formula; symmetry; case; theory; remark; result
R-3m MgAl2Se4(0001) on P-3m1 SnSe2(0001); -; -; ML-r²SCAN+rVV10 with HSE06 band edges; -; hole barrier from MgAl2Se4 into SnSe2 0.8 eV
Ti3SiC2/ZnO(10-10) stack; -; -; ML-r²SCAN with HSE06 band edges; this method failed a lab check; electron Schottky barrier -0.2 eV
1L-α-In2Se3 (tetrahedral In down) supported on VSe2; -; -; ML-r²SCAN+rVV10 with HSE06 band edges; this method failed a lab check; electron Schottky barrier 1.1 eV
CuHgZn2O4; P213; (100)-oriented surface, from the bulk band edges; ML-DFT (r2SCAN); -; VBM depth below vacuum 5.5 eV
NiAl(110)/KMgF3(110) (cubic perovskite type); -; -; ML-r²SCAN+rVV10; this method failed a lab check; work of separation 0.6 J/m²
ZrGe/ZnO(000-1) stack; -; -; ML-r²SCAN with HSE06 band edges; this method failed a lab check; electron Schottky barrier 0.2 eV
C3H7NO5; P21/c; (001)-oriented surface, from the bulk band edges; ML-DFT (r2SCAN); -; VBM depth below vacuum 6.8 eV
Mg2Ti3O8; P63mc; interstitial H; ML-hybrid DFT (HSE06); further charges may be stable; E(1+/0) - E_VBM 3.8 eV
Na3LiBe2Br8; P21/c; -; ML-DFT (r2SCAN); -; εs 8
BaScBS4; P21/m; (102)-oriented surface, from the bulk band edges; ML-DFT (r2SCAN); -; VBM depth below vacuum 5.2 eV
KIn(CO3)2; P21; -; ML-DFT (r2SCAN); -; heat of formation -1.7 eV/atom
ScAcO2Te; Cmc21; -; ML-r²SCAN+rVV10; -; predicted band gap Eg 1.9 eV
Ti8Be4CrMo3; P4/mmm; -; ML-DFT (r2SCAN); -; B0 140 GPa
Mg3Zn4SeO9; Pbca; at T = 300 K; ML-DFT (r2SCAN); -; κ_lat without phonon-isotope scattering 6 W/(m K)
KCa2Lu2AsSe2S2; C2/m; (31-2)-oriented surface; ML-r²SCAN+rVV10; -; VBM depth below vacuum 4.2 eV
Sr2Zn2As3; C2/m; S on As's site; ML-r²SCAN with HSE06 band edges; further charges may be stable; E(1+/0) - E_VBM 0.6 eV
MgSrTe2; P-4m2; -; ML-hybrid DFT (HSE06); -; electronic dielectric constant 5.0
α-Cr; -; single ruthenium impurity atom; ML-DFT (r2SCAN); -; heat of solution ΔH_sol from the pure element 0.4 eV
film of Bi2Ru2O7(111) on B6P(10-11); -; -; ML-r²SCAN+rVV10 with HSE06 band edges; this method failed a lab check; electron Schottky barrier 1.8 eV
RbLuS2(0001)/Bi(0001) interface, coincidence cell 2; -; -; ML-r²SCAN+rVV10; this method failed a lab check; work of separation 0.2 J/m²
a-Mn38Ag32Te21Se9 (at.%); -; -; ML-r²SCAN+rVV10; a learned potential made the glass; mass density ρm 7.1 g/cm³
amorphous As17Te83; -; -; ML-r²SCAN+D3; a learned potential made the glass; formation energy 0.1 eV/atom
Al2Rh3IrSn4; P-4m2; -; ML-DFT (r2SCAN); -; plasma frequency ωp 4.3 eV
Sc4Ta2C3S3; C2/c; -; ML-DFT (r2SCAN); -; heat of formation -1.4 eV/atom
a-HfO2–La2O3–SiO2 (75 mol% HfO2, 19 mol% La2O3, 6 mol% SiO2); -; -; ML-r²SCAN+rVV10; a learned potential made the glass; mass density ρm 8.0 g/cm³
InSc3N4; Cm; interstitial Sc; ML-hybrid DFT (HSE06); further charges may be stable; E(1+/0) - E_VBM 2.5 eV
CoZrO3; Pa-3; (110) surface; ML-DFT (r2SCAN); -; surface energy per unit area 1.2 J/m²
Nb2AlFePt2O12; Cm; -; ML-r²SCANh; -; electronic dielectric constant 6.2
a-Al2O3–GeO2–Y2O3 (52.5 mol% Al2O3, 33.3 mol% GeO2, 14.2 mol% Y2O3); -; -; ML-DFT (r2SCAN); a learned potential made the glass; formation energy -3.0 eV/atom
KGaAl2F8; R-3; -; ML-hybrid DFT (HSE06); -; predicted band gap Eg 6.1 eV
ScLa2B4; Immm; -; ML-DFT (r2SCAN); -; plasma frequency ωp 3.3 eV
zirconium in silver at 600 K; -; -; ML-DFT (r2SCAN); -; grain-boundary segregation free energy ΔG_seg -0.1 eV